Surrogate-model predictions

ML-HSE06 gives Ag replacing a Si atom paired with Mg replacing a Si atom in 4H-SiC (remark: shallow levels aren't counted) a -1/-2 ionization level above the VBM of 1.22 eV.

ML-predicted HSE06 predicts that an interstitial Cr atom with a single Fe interstitial as its nearest neighbour in monoclinic HfO2 (P21/c) has a binding energy, neutral complex from neutral partners of 0.62 eV.

estimated HSE06 predicts that the Lu_Ti-V_O pair in rutile TiO2 (P42/mnm) (remark: shallow levels aren't counted) has a ε(+1/0) measured down from the conduction band edge of 0.3 eV.

ML-r2SCAN gives C on P moving with a neighbouring V_P in the +2 charge state in GaP (F-43m) (zinc-blende) a rate-limiting migration barrier of 2.46 eV.

ML-predicted HSE06 gives an interstitial Ni atom immediately neighbouring Al substituting for Hf in HfSiO4 (I41/amd) (remark: shallow levels aren't counted) a +2/+1 level relative to the VBM of 1.3 eV.

ML-estimated HSE06 predicts that F at a site normally held by O paired with W substituting for Ge at nearest-neighbour distance in tetragonal GeO2 has a binding energy (positive if they attract) (F_O(+1) + W_Ge(0) → F_O–W_Ge(+1)) of 0.25 eV.

surrogate HSE06 gives a vacancy of O next to a vacancy of Zr in monoclinic ZrO2 (P21/c) (remark: shallow levels aren't counted) a transition level for +2/+1 relative to the VBM of 1.17 eV.

surrogate r2SCAN predicts that substitutional Lu on the Ca sublattice diffusing with a Ca vacancy, q = -1 in CaF2 (fluorite-type) has an activation energy for migration of 2.91 eV.

ML-predicted HSE06 gives Au on the Si sublattice with the Au-on-Si substitution as its nearest neighbour in diamond cubic Si (Fd-3m) a fixed-charge binding energy (q = -1) of 1.57 eV.

ML-predicted HSE06 predicts that the Hf-on-Ga substitution immediately neighbouring substitutional O on the N site in wurtzite GaN (remark: shallow levels aren't counted) has a ε(+2/0) above the valence band maximum of 3.06 eV.

surrogate HSE06 gives a single Cu atom replacing Ga paired with an interstitial F atom at nearest-neighbour distance in zinc-blende GaAs (F-43m) (remark: shallow levels aren't counted) a ε(0/-1) − E_V of 0.3 eV.

ML-HSE06 predicts that a nearest-neighbor pair of titanium substituting for aluminum and a lithium atom occupying an aluminum site in α-Al2O3 (R-3c) has a binding energy with pair and constituents neutral of 3.75 eV.

ML-HSE06 predicts that P on Si's site next to interstitial K in α-quartz SiO2 has a binding energy (positive if they attract) (P_Si(+1) + K_i(+1) → P_Si–K_i(+2)) of -1.16 eV.

surrogate HSE06 gives N occupying one Al site directly beside one As atom in place of a host N atom in wurtzite AlN (remark: shallow levels aren't counted) a transition level below conduction band (-3/-4) of 0.17 eV.

surrogate r2SCAN predicts that the +2 state of interstitial Ti in ZnO (P63mc) (wurtzite) has a rate-limiting migration barrier of 1.13 eV.

surrogate HSE06 predicts that Ga at a site normally held by Sc immediately neighbouring one As atom in place of a host O atom in bixbyite Sc2O3 has a binding energy (attraction positive) for As_O(-1) + Ga_Sc(0) → As_O–Ga_Sc(-1) of 1.07 eV.

ML-predicted HSE06 predicts that a vacancy on the La sublattice immediately neighbouring Nb substituting for La in hexagonal La2O3 (remark: shallow levels aren't counted) has a -1/-2 level relative to the VBM of 4.05 eV.

ML-estimated HSE06 gives a nitrogen interstitial beside a chromium interstitial in rutile SnO2 a stabilization energy of the pair in Cr_i(+2) + N_i(+1) → Cr_i–N_i(+3) of 0.5 eV.

surrogate HSE06 gives Te substituting for O and the Na_Si substitutional defect on neighbouring sites in sinoite (Si2N2O) a stabilization energy of the pair in Na_Si(-1) + Te_O(0) → Na_Si–Te_O(-1) of 3.5 eV.

ML-HSE06 predicts that the W interstitial with charge 0 in LaAlO3 (R-3c) (rhombohedral) has a migration barrier of 1.55 eV.

surrogate HSE06 predicts that a nearest-neighbor pair of Y replacing a Hf atom and substitutional Cd on the Hf sublattice in Hf0.5Zr0.5O2 in hafnia's polar orthorhombic form, with Hf and Zr in alternate (001) planes has a binding energy (positive if they attract) (between neutral defects) of 0.67 eV.

ML-predicted HSE06 gives Sc occupying one Ga site adjacent to an interstitial F atom in InGaZnO4 (P2/m) (an ordered alloy) (remark: shallow levels aren't counted) a ε(+2/+1) − E_V of 0.02 eV.

ML-estimated HSE06 predicts that C occupying one Si site next to B at a site normally held by Si in beta-Si3N4 (P63/m) has an association energy for B_Si(0) + C_Si(0) → B_Si–C_Si(0) of 0.92 eV.

ML-HSE06 predicts that a nearest-neighbor pair of interstitial N and a vacancy on the C site in C (Fd-3m) has a reaction energy gain for v_C(+1) + N_i(+1) → v_C–N_i(+2) of 5.91 eV.

ML-r2SCAN gives vacancy-assisted Pd on Ge sites (with V_Ge) [+1] in Ge (diamond-cubic) a migration barrier of 0.86 eV.

ML-predicted HSE06 predicts that Mg occupying one Si site and Li substituting for Zr side by side in zircon, ZrSiO4 has an energy released by the reaction Li_Zr(+1) + Mg_Si(+1) → Li_Zr–Mg_Si(+2) of 1.37 eV.

ML-predicted HSE06 predicts that the C_P-I_P pair in zinc-blende InP (F-43m) has an energy gain upon C_P(-1) + I_P(+2) → C_P–I_P(+1) of 0.6 eV.

ML-HSE06 gives a single Sc atom replacing B as a nearest neighbour of Si occupying one B site in h-BN a pair binding energy at total charge -1 of 1.1 eV.

surrogate HSE06 predicts that Se on O's site next to Zr on Ga's site in beta-Ga2O3 has a binding energy at E_F = the host's own trapped hole's level of -1.36 eV.